Approximate values from a learned model for possibly hypothetical materials (not simulated directly)

Q: What does ML-r²SCAN give for monoclinic LaTe6As3 (P2_1/m)?
A: The shear modulus is 9 GPa.

Q: What does ML-r²SCAN give for tetragonal Ti5Al2Sb (I4/mcm)?
A: The shear modulus is 65 GPa.

Q: What does ML-r²SCAN give for hexagonal Mg5Pd9Si7 (P-6)?
A: The shear modulus is 46 GPa.

Task: estimate the ML-r²SCAN result for tetragonal Th4Pd3 (P4/mmm).
Answer: shear modulus 24 GPa